Estimated by a model fitted to DFT

crystal  functional  interfacial work of separation [J m-2]
film of Au(110) on MoB2(10-14)  estimated r²SCAN+rVV10  2.5